* chromium(III) telluride in P-31c, (10-12) surface plane: ML-DFT-r2SCAN WF 5.00 eV
* BaNb on amorphous HfO2 with 2 O/nm² between them: ML-DFT-r2SCAN (remark: a learned potential made the glass) W_sep (unrelaxed) 2.55 J/m2
* Mo3OS5 in P1: ML-DFT-r2SCAN conduction-band effective mass 1.41 mₑ
* RhSnVO6 in P42nm, (110) surface: ML-DFT-r2SCAN VBM depth below vacuum 6.50 eV
* Al0.5625Ga0.4375N/Mg0.1875Cd0.1875Zn0.625O on GaN(0001): ML-HSE06 with spin–orbit coupling (remark: this method failed a lab check) CBO (Mg0.1875Cd0.1875Zn0.625O − Al0.5625Ga0.4375N) -1.25 eV
* BiReSrO6 in P4/mmm: ML-DFT-r2SCAN formation enthalpy -1.96 eV atom⁻¹
* Sc2B4WO12 in R-3: ML-DFT-r2SCAN optical permittivity ε_opt 3.77
* La3AgSn3 in Imm2, (001) surface: ML-DFT-r2SCAN E_surf 0.61 J/m2
* LiCeNiS3 in Cmcm: ML-DFT-HSE06 estimated band-gap energy 0.89 eV
* ZnHf6C3N in P-42m, (001) surface plane: ML-DFT-r2SCAN WF 3.71 eV
* ZrBaN2 in P4/nmm, substitutional potassium on the barium site: ML-r2SCAN with HSE06 band edges (remark: further charges may be stable) (0/−1) thermodynamic transition level above the valence band edge 0.00 eV
* CuAu4S8 in C2/m: ML-DFT-r2SCAN compression modulus 34.8 GPa